monolayer MoSi2N4 on Td-MoTe2
functional: ML-r²SCAN+rVV10
work per unit area to rigidly separate the interface: 0.3 J/m2

Pd(100)–monolayer MoS2 interface
functional: ML-r²SCAN+rVV10
work per unit area to rigidly separate the interface: 1.7 J/m2

IrTe2–monolayer HfSe2 interface
functional: ML-r²SCAN+rVV10
work per unit area to rigidly separate the interface: 0.3 J/m2

TaS2–monolayer MoSe2 interface
functional: ML-r²SCAN+rVV10
work per unit area to rigidly separate the interface: 0.4 J/m2

CoSi2(111)–monolayer SnO interface
functional: ML-r²SCAN+rVV10
work per unit area to rigidly separate the interface: 1.2 J/m2

Td-MoTe2–monolayer ZrSe2 interface
functional: ML-r²SCAN+rVV10
work per unit area to rigidly separate the interface: 0.3 J/m2

monolayer PtSe2 on Au(110)
functional: ML-r²SCAN+rVV10
work per unit area to rigidly separate the interface: 1.0 J/m2

Cu(111)–monolayer WSSe (Se side down) interface
functional: ML-r²SCAN+rVV10
work per unit area to rigidly separate the interface: 0.7 J/m2

Cu3Au(111)–monolayer antimonene interface
functional: ML-r²SCAN+rVV10
work per unit area to rigidly separate the interface: 1.1 J/m2

TaC(100)–monolayer SnSe2 interface
functional: ML-r²SCAN+rVV10
work per unit area to rigidly separate the interface: 1.2 J/m2

monolayer α-In2Se3 (tetrahedral In down) on NiSi2(111)
functional: ML-r²SCAN+rVV10
work per unit area to rigidly separate the interface: 0.3 J/m2

ZrSiSe–monolayer HfS2 interface
functional: ML-r²SCAN+rVV10
work per unit area to rigidly separate the interface: 0.3 J/m2

RhTe2–monolayer GaSe interface
functional: ML-r²SCAN+rVV10
work per unit area to rigidly separate the interface: 0.3 J/m2

TaN(100)–monolayer SnS2 interface
functional: ML-r²SCAN+rVV10
work per unit area to rigidly separate the interface: 4.6 J/m2

monolayer MoTe2 on CuZn(110)
functional: ML-r²SCAN+rVV10
work per unit area to rigidly separate the interface: 0.7 J/m2

TiC(100)–monolayer GeSe interface
functional: ML-r²SCAN+rVV10
work per unit area to rigidly separate the interface: 0.9 J/m2

monolayer SnS2 on NbN(100)
functional: ML-r²SCAN+rVV10
work per unit area to rigidly separate the interface: 2.9 J/m2

Td-WTe2–monolayer SnSe interface
functional: ML-r²SCAN+rVV10
work per unit area to rigidly separate the interface: 0.4 J/m2

Ni(100)–monolayer WSSe (S side down) interface
functional: ML-r²SCAN+rVV10
work per unit area to rigidly separate the interface: 1.5 J/m2

Nb(110)–monolayer α-In2Se3 (tetrahedral In down) interface
functional: ML-r²SCAN+rVV10
work per unit area to rigidly separate the interface: 5.5 J/m2

Ti2CCl2–monolayer MoS2 interface
functional: ML-r²SCAN+rVV10
work per unit area to rigidly separate the interface: 0.3 J/m2

Ru(0001)–monolayer MoSSe (S side down) interface
functional: ML-r²SCAN+rVV10
work per unit area to rigidly separate the interface: 1.7 J/m2

monolayer ZrS2 on Ag(111)
functional: ML-r²SCAN+rVV10
work per unit area to rigidly separate the interface: 0.9 J/m2

IrO2(110)–monolayer antimonene interface
functional: ML-r²SCAN+rVV10
work per unit area to rigidly separate the interface: 2.4 J/m2

HfN(100)–monolayer InSe interface
functional: ML-r²SCAN+rVV10
work per unit area to rigidly separate the interface: 2.2 J/m2

monolayer WSSe (Se side down) on Tl(10-10)
functional: ML-r²SCAN+rVV10
work per unit area to rigidly separate the interface: 0.4 J/m2

Ru(10-11)–monolayer PtSe2 interface
functional: ML-r²SCAN+rVV10
work per unit area to rigidly separate the interface: 2.1 J/m2

Ir(110)–monolayer antimonene interface
functional: ML-r²SCAN+rVV10
work per unit area to rigidly separate the interface: 3.7 J/m2

monolayer MoSi2N4 on WSi2(110)
functional: ML-r²SCAN+rVV10
work per unit area to rigidly separate the interface: 0.4 J/m2

Ir(110)–monolayer SnO interface
functional: ML-r²SCAN+rVV10
work per unit area to rigidly separate the interface: 3.0 J/m2

Sc(0001)–monolayer BiOCl interface
functional: ML-r²SCAN+rVV10
work per unit area to rigidly separate the interface: 5.4 J/m2

Pt(110)–monolayer SnSe interface
functional: ML-r²SCAN+rVV10
work per unit area to rigidly separate the interface: 3.3 J/m2